Machine-learning estimates, not calculations

Formula, Functional, Remark, Result
Pm-3m TbHg(100)/R3m GeTe(11-20) interface, ML-estimated r²SCAN+rVV10, this method failed a lab check: work of separation, work of interfacial separation 2.4 J/m^2
P6422 TaSi2(10-10) on P6222 NbSi2(10-10), ML-estimated r²SCAN+rVV10, -, work of interfacial separation 4.6 J/m^2
P6/mmm TaB2(10-11) on P-421m BaTe3(100), ML-estimated r²SCAN+rVV10, this method failed a lab check: work of separation, work of interfacial separation 1.4 J/m^2
R-3c Cr2O3(01-12)/Pna2_1 ZnSiN2(010) interface, ML-estimated r²SCAN+rVV10, -, work of interfacial separation 3.4 J/m^2
P-3m1 PtSe2(0001) on P63/mmc Zr2InN(10-10), ML-estimated r²SCAN+rVV10, -, work of interfacial separation 1.2 J/m^2
R-3 Pd20Te7(01-12)/P4/nmm NdSF(001) interface, ML-estimated r²SCAN+rVV10, this method failed a lab check: work of separation, work of interfacial separation 1 J/m^2
R-3m PdCoO2(0001) on Pnma Ni3B(010), ML-estimated r²SCAN+rVV10, -, work of interfacial separation 4.8 J/m^2
Pnma BaH2(001)/I4/mmm Pr2O2Te(101) interface, ML-estimated r²SCAN+rVV10, -, work of interfacial separation 1 J/m^2
Im-3m Mo(110) on Im-3m Li(110), ML-estimated r²SCAN+rVV10, -, work of interfacial separation 2.2 J/m^2
Pm-3m MgPd(111)/P2_1/c Ba2Bi2O5(10-1) interface, ML-estimated r²SCAN+rVV10, this method failed a lab check: work of separation, work of interfacial separation 1.3 J/m^2
P4_2/mnm IrO2(100)/P6_3/mmc Ti2InN(0001) interface, ML-estimated r²SCAN+rVV10, -, work of interfacial separation 6.4 J/m^2
R-3m LiCoO2(10-14)/Fd-3m MgAl2O4(100) interface, ML-estimated r²SCAN+rVV10, -, work of interfacial separation 2.1 J/m^2
P4_12_12 SiO2(101)/P6_3mc CdSe(0001)A interface, ML-estimated r²SCAN+rVV10, -, work of interfacial separation 1.4 J/m^2
ThO2(111) (fluorite type) covered by Tl(0001), ML-estimated r²SCAN+rVV10, this method failed a lab check: a work of adhesion's change between two substrates, work of separation (WoS) 0.4 J/m^2
TaN(10−11) (ε-TaN structure) covered by Pb(111), ML-estimated r²SCAN+rVV10, "this method has passed no lab check, and failed one on pairs that react", work of separation (WoS) 1.5 J/m^2
Fd-3m LiGa(110)/R-3c LaAlO3(11-20) interface, ML-estimated r²SCAN+rVV10, this method failed a lab check: work of separation, work of interfacial separation 1.1 J/m^2
VB(101) (CrB type) covered by Ti(0001), ML-estimated r²SCAN+rVV10, "this method has passed no lab check, and failed one on pairs that react", work of separation (WoS) 4.9 J/m^2
Hf(0001) on WO3(010) (monoclinic tungsten trioxide structure), ML-estimated r²SCAN+rVV10, this method failed a lab check: a work of adhesion's change between two substrates, work of separation (WoS) 3.7 J/m^2
P6_3/mmc Hf(10-10)/R-3m PdCoO2(01-15) interface, ML-estimated r²SCAN+rVV10, -, work of interfacial separation 5 J/m^2
Pm-3m LaSn3(100) on P3221 CaIr2P2(10-10), ML-estimated r²SCAN+rVV10, this method failed a lab check: work of separation, work of interfacial separation 1.9 J/m^2
Pm-3m NbIr3(110)/I4mm BaSrTi2O6(110) [perovskite (100)] interface, ML-estimated r²SCAN+rVV10, this method failed a lab check: work of separation, work of interfacial separation 2.6 J/m^2
Cmcm TiSi2(010)/P-3m1 SrMg2N2(10-11) interface, ML-estimated r²SCAN+rVV10, this method failed a lab check: work of separation, work of interfacial separation 1.7 J/m^2
Y(0001) on ZnO(10−10) (wurtzite structure), ML-estimated r²SCAN+rVV10, this method failed a lab check: a work of adhesion's change between two substrates, work of separation (WoS) 2.4 J/m^2
Fd-3m HfMo2(111)/I4/mmm MoSi2(001) interface, ML-estimated r²SCAN+rVV10, -, work of interfacial separation 4.7 J/m^2
F-43m AlP(111)A on R-3m YOF(0001), ML-estimated r²SCAN+rVV10, -, work of interfacial separation 1.1 J/m^2
F-43m SiGe(110)/Fd-3m Ge(100) interface, ML-estimated r²SCAN+rVV10, -, work of interfacial separation 1.9 J/m^2
Cmc2_1 Ca3Ti2O7(100)/Fd-3m Ge(110) interface, ML-estimated r²SCAN+rVV10, -, work of interfacial separation 0.7 J/m^2
MgAl2O4(001) (spinel type) covered by Sn(100), ML-estimated r²SCAN+rVV10, this method failed a lab check: a work of adhesion's change between two substrates, work of separation (WoS) 0.5 J/m^2
P4/nmm InBi(001)/Fd-3m ZrMo2(100) interface, ML-estimated r²SCAN+rVV10, -, work of interfacial separation 2.5 J/m^2
ZrO2-terminated BaZrO3(001) (cubic perovskite type) covered by CuAu(101), ML-estimated r²SCAN+rVV10, this method failed a lab check: a work of adhesion's change between two substrates, work of separation (WoS) 1.1 J/m^2
P4_132 Mo3Al2C(110)/R-3m CdCl2(0001) interface, ML-estimated r²SCAN+rVV10, this method failed a lab check: work of separation, work of interfacial separation 0.4 J/m^2
Immm V3B4(001) on Fm-3m BaF2(110), ML-estimated r²SCAN+rVV10, this method failed a lab check: work of separation, work of interfacial separation 0.9 J/m^2